A fitted model's guesses for real and hypothetical materials (not first-principles results)

Au₃Zr/amorphous SiO₂ | ML-r²SCAN (remark: a learned potential made the glass) | work of separation with slabs frozen at the interface geometry: 0.48 J/m²
CuHg₂BSe₄ (I-42m) | ML-HSE06+D3 | high-frequency dielectric constant: 9.5
CrRu₃(100) slab (C2/m) | ML-r²SCAN | WF: 4.42 eV
Ni₃Cu (P6₃/mmc) | ML-r²SCAN (remark: without LO-TO splitting) | ω_max(Γ): 293 cm-1
HfNb₄Te₄(100) slab (I4/m) | ML-r2SCAN+rVV10 | surface energy γ: 0.65 J/m²
amorphous Ge21Se64S15 | ML-r2SCAN+D3 (remark: a learned potential made the glass) | energy of formation: -0.10 eV per atom
Ca₂RhSi₂ (C2/m) | ML-r²SCAN | shear elastic modulus: 45.7 GPa
Ba₂Al₂ZnIn₂Au₁₁ (P3m1) | ML-r²SCAN | B_0: 82 GPa
Hf (P6₃/mmc), Au in dilute solid solution | ML-r²SCAN | heat of solution ΔH_sol from the pure element: -0.46 eV
β-Al₀.₇₅Ga₁.₂₅O₃/β-Al₁.₂₅Ga₀.₇₅O₃ heterojunction, pseudomorphic on β-Al₀.₂₅Ga₁.₇₅O₃(010) | an ML model of a dielectric-dependent hybrid with spin–orbit coupling (remark: this method failed a lab check) | E_v(first layer) - E_v(second layer): 0.09 eV
La₁₂In₃Sn (P4/mmm) | ML-r²SCAN | estimated electronic band gap: 0.00 eV
BiSb3Te6 (P-62m) | ML-r2SCAN+rVV10 (remark: without LO-TO splitting) | ω_max(Γ): 167 cm-1
CrSb (10-10)/rhombohedral Al₂O₃ (01-12) contact | ML-r2SCAN+rVV10 with HSE06 band edges (remark: this method failed a lab check) | φ_Bn: 4.12 eV
CaGeS₂(111) slab (Pm) | ML-r²SCAN | surface energy γ: 0.46 J/m²
SrZr2Y2 (P-3m1) | ML-r²SCAN | ΔH_f: 0.14 eV per atom
Li₂AgSiO₄ (C2/c) | ML-r²SCAN | shear elastic modulus: 40.6 GPa
P63/mmc TiSe(10-10) on Pbam Ca2SnO4(101) | ML-r2SCAN+rVV10 with HSE06 band edges (remark: this method failed a lab check) | φ_Bn: 0.72 eV
amorphous Hf66Ti24La5Nb5 oxide | ML-r2SCAN+rVV10 (remark: a learned potential made the glass) | density ρ: 7.83 g/cm3
Na₅InS₄(212) slab (P-42m) | ML-r²SCAN | surface energy γ: 0.40 J/m²
ordered HfTe₀.₅S₁.₅ (C2/m), interstitial H, defect formation energy minimized over growth conditions | ML-r2SCAN+rVV10 with HSE06 band edges (remark: further charges may be stable) | formation energy with the Fermi level at midgap: 1.04 eV
a-Si₇₆As₁₃Se₁₁ | ML-HSE06 (remark: a learned potential made the glass) | estimated bandgap without tail states: 2.03 eV
Ca₃MoO₅ (P1) | ML-r²SCAN | electronic part of the relative permittivity at the r²SCAN level: 4.63
NiAs on GaSb(001) | ML-r2SCAN with HSE06 band edges (remark: this method failed a lab check) | φ_Bn: 0.41 eV
Rb₃La₂Zn₃Bi₄ (P-62m) | ML-r²SCAN | estimated electronic band gap: 0.00 eV
CdZnTe₂ (001)/Pd₂Ga interface | ML-r2SCAN with HSE06 band edges (remark: this method failed a lab check) | φ_Bn: 0.73 eV
SrNiIn₅ (P4/mmm) | ML-r²SCAN | B_0: 53 GPa
Cs₄Nb₂CuBiO₁₀(110) slab (Pmc2₁) | ML-RPBE | RPBE E_ad(OOH): 3.69 eV
a-Ge₆₀Te₉Se₁₆S₁₅ | ML-r2SCAN with HSE06's shift (remark: a learned potential made the glass; this method failed a lab check) | estimated Tauc gap energy E_T: 0.50 eV
monolayer MoSSe (Se side down) on Ir(100) | ML-r2SCAN+rVV10 with HSE06 band edges (remark: this method failed a lab check) | φ_Bn: 1.01 eV
Cu on amorphous ZrO2 with 2 O/nm² between them | ML-r²SCAN (remark: a learned potential made the glass; this method failed a lab check) | effective workfunction Φ_eff: 4.53 eV
a-(HfO₂)₀.₉₀₇(La₂O₃)₀.₀₄₉(Al₂O₃)₀.₀₄₄ | ML-r²SCAN (remark: a learned potential made the glass) | ε(0): 19.0
a-(Al₂O₃)₀.₃₂₇(SiO₂)₀.₆₃₉(Y₂O₃)₀.₀₃₄ | ML-r²SCAN (remark: a learned potential made the glass) | energy of formation: -3.04 eV per atom